## orthorhombic barium orthostannate (Pbam)
ML-r2SCAN shifted to the HSE06 gap results
onset of direct absorption at 1 per μm: 4.16 eV

## rhombohedral As2 Se1 Y2 Zn1 (R-3m)
ML-r2SCAN+rVV10 shifted to the HSE06 gap results
onset of direct absorption at 1 per μm: 1.86 eV

## monoclinic yttrium oxytungstate (P2/c)
ML-r2SCAN shifted to the HSE06 gap results
onset of direct absorption at 1 per μm: 4.87 eV

## rhombohedral Gd3 Li3 S8 Zr1 (R-3m)
ML-r2SCAN shifted to the HSE06 gap results
onset of direct absorption at 1 per μm: 2.84 eV

## orthorhombic Bi2 Ga1 Rb3 (Ibam)
ML-r2SCAN+rVV10 shifted to the HSE06 gap results
onset of direct absorption at 1 per μm: 0.68 eV

## monoclinic Cr2 Mn1 O7 Pb1 (P21/c)
ML-r2SCAN+U shifted to the HSE06 gap results
onset of direct absorption at 1 per μm: 2.19 eV

## KSbO(TeO4) (Pna21)
ML-r2SCAN+U shifted to the HSE06 gap results
onset of direct absorption at 1 per μm: 4.29 eV

## HfTi3O8 (P2/c)
ML-r2SCAN+rVV10 shifted to the HSE06 gap results
onset of direct absorption at 1 per μm: 4.39 eV

## orthorhombic Ni1 S3 Si1 (Pmma)
ML-r2SCAN+U shifted to the HSE06 gap results
onset of direct absorption at 1 per μm: 2.65 eV

## orthorhombic Ba1 Hf1 N2 (Cmce)
ML-r2SCAN shifted to the HSE06 gap results
onset of direct absorption at 1 per μm: 2.70 eV

## rhombohedral Ba1 Fe1 O6 Ta1 Zn1 (R-3)
ML-r2SCAN+U shifted to the HSE06 gap results
onset of direct absorption at 1 per μm: 3.99 eV

## cubic Fr2 I6 Pa1 (Fm-3m)
ML-r2SCAN+rVV10 shifted to the HSE06 gap results
onset of direct absorption at 1 per μm: 4.10 eV

## orthorhombic hydrogen fluoride (Cmc21)
ML-r2SCAN+rVV10 shifted to the HSE06 gap results
onset of direct absorption at 1 per μm: 9.88 eV

## Ca3InSb2P (P4mm)
ML-r2SCAN shifted to the HSE06 gap results
onset of direct absorption at 1 per μm: 1.25 eV

## triclinic C22H32CoBr2O10 (P1)
ML-r2SCAN+rVV10 shifted to the HSE06 gap results
onset of direct absorption at 1 per μm: 4.95 eV

## monoclinic Ba3 O20 Sn4 Te1 Zn6 (C2/m)
ML-r2SCAN shifted to the HSE06 gap results
onset of direct absorption at 1 per μm: 3.97 eV

## monoclinic Ge1 Sb4 Se1 Te6 (C2/m)
ML-r2SCAN+rVV10 shifted to the HSE06 gap results
onset of direct absorption at 1 per μm: 0.55 eV

## orthorhombic Ba3 Se7 Th1 (Imm2)
ML-r2SCAN+rVV10 shifted to the HSE06 gap results
onset of direct absorption at 1 per μm: 2.37 eV

## tetragonal N6 Sr3 U1 Y2 (I4/m)
ML-r2SCAN shifted to the HSE06 gap results
onset of direct absorption at 1 per μm: 2.67 eV

## O17H17N3 (P-1)
ML-r2SCAN+rVV10 shifted to the HSE06 gap results
onset of direct absorption at 1 per μm: 5.79 eV

## Ra2CaP2 (Cmc21)
ML-r2SCAN+rVV10 shifted to the HSE06 gap results
onset of direct absorption at 1 per μm: 1.97 eV

## cubic Ce5 F30 K4 Li6 Rb5 (Pm-3m)
ML-r2SCAN+U shifted to the HSE06 gap results
onset of direct absorption at 1 per μm: 5.61 eV

## monoclinic As2 Br1 Gd2 I14 La1 (P21)
ML-r2SCAN+rVV10 shifted to the HSE06 gap results
onset of direct absorption at 1 per μm: 2.87 eV

## NaCaAsO4 (P21/m)
ML-r2SCAN shifted to the HSE06 gap results
onset of direct absorption at 1 per μm: 6.15 eV